Properties predicted by machine learning for known or invented materials (not first-principles results).

compound; functional; remark; interfacial work of separation [J m-2]
SeI₂ bilayer; ML-r²SCAN+rVV10; this method failed a lab check; 0.226
AsO₂I bilayer; ML-r²SCAN+rVV10; this method failed a lab check; 0.223